A fitted model's guesses.

formula & space group & case & method & remark & result \\
\hline
LaAuS2(110) slab & #57 & - & ML-r2SCAN & - & ionization potential (IP) 5.6 eV \\
Dy3Se4 & #220 & - & ML-r²SCAN+rVV10 & - & elastic shear modulus 28 GPa \\
Pd(111)/MoB2(01−12) (rhombohedral MoB2 type) & - & - & ML-r²SCAN+rVV10 & this method failed a lab check & work of separation 4.0 J/m^2 \\
BaAu3GaS4 & P212121 & (001) surface & ML-r2SCAN & - & ionization potential (IP) 5.3 eV \\